Crystal; Space group; Case; Functional; Result
Au; I-43m; dilute Cr solute; ML-r2SCAN meta-GGA; enthalpy of dissolution of the solute from its elemental form -0.21 eV
Sc2Cu2O5; #33; neutral O vacancy (V_O), O-rich limit; ML-r2SCAN meta-GGA; energy of formation 3.23 eV
hexagonal InN(10-10) deposited on rhombohedral InF3(01-12); -; -; ML-r²SCAN+rVV10 with HSE06 band edges; Ev(InN) - Ev(InF3) 4.07 eV
TlHg9Te6Mo4F22; R3m; -; ML-r²SCAN+U; formation energy from the elements -1.77 eV per atom